monoclinic AgAu2P2O7 (C2/c) / ML-r2SCAN shifted to the HSE06 gap / birefringence value (Δn) at λ = 589 nm: 0.6
RbNaSn2Br6 (R3) / ML-r2SCAN+rVV10 shifted to the HSE06 gap / birefringence value (Δn) at λ = 589 nm: 0.04
GdCl8 (Cmmm) / ML-r2SCAN+rVV10 shifted to the HSE06 gap / birefringence value (Δn) at λ = 589 nm: 0.9
Ag2SrSnS4 (I-42m) / ML-r2SCAN+rVV10 shifted to the HSE06 gap / birefringence value (Δn) at λ = 589 nm: 0.24
orthorhombic ZrNa2O3 (Fddd) / ML-r2SCAN shifted to the HSE06 gap / birefringence value (Δn) at λ = 589 nm: 0.05
monoclinic C11H15ClAs4 (P2_1) / ML-r2SCAN+rVV10 shifted to the HSE06 gap / birefringence value (Δn) at λ = 589 nm: 0.13
triclinic CuO5PH3I4 (P-1) / ML-r2SCAN+rVV10 shifted to the HSE06 gap / birefringence value (Δn) at λ = 589 nm: 0.5
monoclinic Bi2Sr3N4 (C2/c) / ML-r2SCAN shifted to the HSE06 gap / birefringence value (Δn) at λ = 589 nm: 0.7
triclinic ReCs2Cl4F2 (P-1) / ML-r2SCAN+U shifted to the HSE06 gap / birefringence value (Δn) at λ = 589 nm: 0.13
orthorhombic CdSbO2Cl (Pnma) / ML-r2SCAN shifted to the HSE06 gap / birefringence value (Δn) at λ = 589 nm: 0.08
Ra3(AsO4)2 (P-3m1) / ML-r2SCAN shifted to the HSE06 gap / birefringence value (Δn) at λ = 589 nm: 0.018
orthorhombic Pr3NaSi4O13 (Pbcn) / ML-r2SCAN shifted to the HSE06 gap / birefringence value (Δn) at λ = 589 nm: 0.013
Si2Al2O7 (P-1) / ML-r2SCAN+rVV10 shifted to the HSE06 gap / birefringence value (Δn) at λ = 589 nm: 0.023
monoclinic CuNa4O3 (Cc) / ML-r2SCAN+U / birefringence value (Δn) at λ = 589 nm: 0.20
InGeSbO6 (P312) / ML-r2SCAN shifted to the HSE06 gap / birefringence value (Δn) at λ = 589 nm: 0.04
Li4TiSnO6 (C2) / ML-r2SCAN shifted to the HSE06 gap / birefringence value (Δn) at λ = 589 nm: 0.10
Mg2Si3O8 (C2/m) / ML-r2SCAN+rVV10 shifted to the HSE06 gap / birefringence value (Δn) at λ = 589 nm: 0.03
monoclinic Pb4MoNiFrF14 (P2/m) / ML-r2SCAN+U shifted to the HSE06 gap / birefringence value (Δn) at λ = 589 nm: 0.03
triclinic YPSe2S2 (P-1) / ML-r2SCAN+rVV10 shifted to the HSE06 gap / birefringence value (Δn) at λ = 589 nm: 0.24
trigonal Mo2ScKO8 (P-3m1) / ML-r2SCAN shifted to the HSE06 gap / birefringence value (Δn) at λ = 589 nm: 0.03
CuZn2(NO4)2 (P-1) / ML-r2SCAN shifted to the HSE06 gap / birefringence value (Δn) at λ = 589 nm: 0.22
orthorhombic GaBi3O6 (Cmc2_1) / ML-r2SCAN+U shifted to the HSE06 gap / birefringence value (Δn) at λ = 589 nm: 0.05
orthorhombic Bi2InK2Rb (Ibam) / ML-r2SCAN+rVV10 shifted to the HSE06 gap / birefringence value (Δn) at λ = 589 nm: 0.5
triclinic CrTe2Br2 (P-1) / ML-r2SCAN+rVV10 shifted to the HSE06 gap / birefringence value (Δn) at λ = 589 nm: 0.9